Compound  Theory  Remark  Work of separation [J/m²]
Re(0001) on Na2O(110) (antifluorite structure)  ML-r2SCAN+rVV10  this method failed a lab check  1.34